Estimated by a model fitted to DFT

{"formula": "Fm3̄m Ir(100) on top of P4₂/mnm RuO₂(110)", "xc": "ML-predicted r²SCAN+rVV10", "work of separation [J/m²]": 2.75}
{"formula": "Fm-3m NaCl(110) on Fdd2 Au2O3(110)", "xc": "ML-predicted r²SCAN+rVV10", "work of separation [J/m²]": 1.22}
{"formula": "I4/mmm SrGa₄(112) on top of Imm2 Cu₂SnTe₃(010)", "xc": "ML-predicted r²SCAN+rVV10", "work of separation [J/m²]": 0.92}
{"formula": "P4₂/mnm MgF₂(100) on top of P2₁/c LaTaO₄(001)", "xc": "ML-predicted r²SCAN+rVV10", "work of separation [J/m²]": 1.04}
{"formula": "Au(001) bonded to corundum-structured Al₂O₃(011̄2)", "xc": "ML-predicted r²SCAN+rVV10", "remark": "this method failed a lab check: a work of adhesion's change between two substrates", "work of separation [J/m²]": 0.87}
{"formula": "Fm-3m HfN(100) on I4/mcm Ta2Si(101)", "xc": "ML-predicted r²SCAN+rVV10", "work of separation [J/m²]": 3.19}
{"formula": "P4₂/mnm SnO₂(100) on top of Fm3̄m LiI(100)", "xc": "ML-predicted r²SCAN+rVV10", "work of separation [J/m²]": 0.42}
{"formula": "Bi(0001) bonded to Mo-terminated Mo₃Si(110)", "xc": "ML-predicted r²SCAN+rVV10", "remark": "this method has passed no lab check, and failed one on pairs that react", "work of separation [J/m²]": 2.64}
{"formula": "P-43m Cu3TaSe4(100) on P21/m ZrSe3(001)", "xc": "ML-predicted r²SCAN+rVV10", "work of separation [J/m²]": 0.46}
{"formula": "P6/mmm ThNi₂(101̄0) on top of P4̄2m AgIn₅Se₈(001)", "xc": "ML-predicted r²SCAN+rVV10", "remark": "this method failed a lab check: work of separation", "work of separation [J/m²]": 1.94}
{"formula": "Fd3̄m PrPt₂(100) on top of Fd3̄m YRh₂(100)", "xc": "ML-predicted r²SCAN+rVV10", "work of separation [J/m²]": 4.39}
{"formula": "P2₁/c SrNb₂O₆(010) on top of Fm3̄m Na₂O(110)", "xc": "ML-predicted r²SCAN+rVV10", "work of separation [J/m²]": 1.39}
{"formula": "F4̄3m ScNiSb(110) on top of Fm3̄m BaF₂(110)", "xc": "ML-predicted r²SCAN+rVV10", "work of separation [J/m²]": 1.03}
{"formula": "Al(001) on N-ended MoN(11−20) (δ-MoN structure)", "xc": "ML-predicted r²SCAN+rVV10", "remark": "this method has passed no lab check, and failed one on pairs that react", "work of separation [J/m²]": 1.97}
{"formula": "Fd3̄m Bi₂Ir₂O₇(110) on top of P2₁/c La₂SiO₅(100)", "xc": "ML-predicted r²SCAN+rVV10", "remark": "this method failed a lab check: work of separation", "work of separation [J/m²]": 1.08}
{"formula": "I4/mmm NbGa₃(101) on top of Fm3̄m Ca(100)", "xc": "ML-predicted r²SCAN+rVV10", "work of separation [J/m²]": 2.19}
{"formula": "P6/mmm NbAu₂(112̄0) on top of P4₂/mnm IrO₂(100)", "xc": "ML-predicted r²SCAN+rVV10", "work of separation [J/m²]": 3.48}
{"formula": "Pnma MoGe₂(101) on top of Fm3̄m Ni(100)", "xc": "ML-predicted r²SCAN+rVV10", "work of separation [J/m²]": 3.9}
{"formula": "Cu(111) bonded to O-terminated PtCoO₂(0001)", "xc": "ML-predicted r²SCAN+rVV10", "remark": "this method has passed no lab check, and failed one on pairs that react", "work of separation [J/m²]": 2.96}
{"formula": "P4/mbm V3B2(100) on C2/m TaSb2(20-1)", "xc": "ML-predicted r²SCAN+rVV10", "work of separation [J/m²]": 3.04}
{"formula": "Ba(110) bonded to Mo-terminated Mo₂B(001)", "xc": "ML-predicted r²SCAN+rVV10", "remark": "this method has passed no lab check, and failed one on pairs that react", "work of separation [J/m²]": 1.95}
{"formula": "P63/m Ti3Se4(10-10) on I4/mmm Ba2HfS4(001)", "xc": "ML-predicted r²SCAN+rVV10", "remark": "this method failed a lab check: work of separation", "work of separation [J/m²]": 1.08}
{"formula": "Fm3̄m Al(111) on top of Pbcm PbO(100)", "xc": "ML-predicted r²SCAN+rVV10", "remark": "this method failed a lab check: work of separation", "work of separation [J/m²]": 0.47}
{"formula": "Pm-3m TaIr3(111) on F-43m GaAs(110)", "xc": "ML-predicted r²SCAN+rVV10", "remark": "this method failed a lab check: work of separation", "work of separation [J/m²]": 2.61}
{"formula": "P63/mmc Ru(10-10) on Pnnm Pd2B(101)", "xc": "ML-predicted r²SCAN+rVV10", "work of separation [J/m²]": 4.22}
{"formula": "R-3 SbI3(01-12) on P-3m1 CaZn2P2(10-11)", "xc": "ML-predicted r²SCAN+rVV10", "work of separation [J/m²]": 0.34}
{"formula": "P6₃/mmc Ti₃SiC₂(0001) on top of P6/mmm YbSi₂(101̄1)", "xc": "ML-predicted r²SCAN+rVV10", "work of separation [J/m²]": 3.39}
{"formula": "Ru(0001) bonded to KBr(110)", "xc": "ML-predicted r²SCAN+rVV10", "remark": "this method failed a lab check: a work of adhesion's change between two substrates", "work of separation [J/m²]": 0.69}
{"formula": "Pm3̄m YbIn(111) on top of P3₁21 BeF₂(101̄1)", "xc": "ML-predicted r²SCAN+rVV10", "remark": "this method failed a lab check: work of separation", "work of separation [J/m²]": 1.01}
{"formula": "P6₃/mmc MoS₂(0001) on top of Fm3̄m Na₂Se(110)", "xc": "ML-predicted r²SCAN+rVV10", "work of separation [J/m²]": 0.27}
{"formula": "P3₁21 AlPO₄(0001) on top of P3₁21 GaPO₄(0001)", "xc": "ML-predicted r²SCAN+rVV10", "work of separation [J/m²]": 3.77}
{"formula": "Pnma Sr₃SiO(001) on top of Fm3̄m Tl₂PtCl₆(110)", "xc": "ML-predicted r²SCAN+rVV10", "work of separation [J/m²]": 1.81}